Machine-learning estimates

compound & space group & theory & spectral reflectance R(λ) at 450 nm [%] \\
\hline
ZrSc8InNi2Ru & P-1 & ML-r2SCAN meta-GGA & 50 \\
Y$_{2}$Au$_{4}$Ga$_{3}$Bi & No. 115 & ML-r2SCAN meta-GGA & 52 \\
BaZn$_{2}$In$_{6}$ & No. 187 & ML-r2SCAN meta-GGA & 77 \\
Ta$_{2}$MnSe$_{6}$ & No. 12 & ML-r²SCAN+rVV10 & 34 \\
Ho2Bi5 & P21/m & ML-r²SCAN+rVV10 & 59 \\
PaNiRhGa$_{2}$ & No. 129 & ML-r2SCAN meta-GGA & 53 \\
ordered SrLi$_{2}$MgIn$_{0.5}$Ga$_{1.5}$ & No. 2 & ML-r2SCAN meta-GGA & 56 \\
Sc$_{4}$AuZrO & No. 63 & ML-r2SCAN meta-GGA & 48 \\
NiPd$_{5}$P & No. 123 & ML-r2SCAN meta-GGA & 55 \\
SrCu$_{2}$AsP & No. 8 & ML-r2SCAN meta-GGA & 33 \\
Zr8Ga4GeN3 & P-3m1 & ML-r2SCAN meta-GGA & 53 \\
Ti$_{2}$V$_{2}$BiAsN$_{2}$ & No. 35 & ML-r2SCAN meta-GGA & 50 \\
La$_{2}$Li$_{4}$InGe$_{3}$ & No. 123 & ML-r2SCAN meta-GGA & 48 \\
SrRuPdGe$_{2}$ & No. 119 & ML-r2SCAN meta-GGA & 42 \\
AuSGe$_{2}$ & No. 65 & ML-r²SCAN+rVV10 & 53 \\
Hf$_{2}$VRh & No. 123 & ML-r2SCAN meta-GGA & 44 \\
Al$_{2}$Fe$_{2}$CoPt$_{2}$ & No. 67 & ML-r2SCAN meta-GGA & 50 \\
CaMg$_{3}$Cu$_{2}$Pd$_{4}$Rh$_{2}$ & No. 123 & ML-r2SCAN meta-GGA & 54 \\
Zr$_{2}$NbNi & No. 123 & ML-r2SCAN meta-GGA & 54 \\
Ba14Ti3In7Ni7O43 & Fm-3m & ML-r2SCAN meta-GGA & 15 \\
Ti$_{13}$Ga$_{3}$B$_{20}$ & No. 187 & ML-r2SCAN meta-GGA & 48 \\
Ti2Be17 & P63/mmc & ML-r2SCAN meta-GGA & 48 \\
ScPtZn$_{5}$ & No. 123 & ML-r2SCAN meta-GGA & 50 \\
Y$_{3}$Pd$_{2}$Mg$_{6}$ & No. 229 & ML-r2SCAN meta-GGA & 54 \\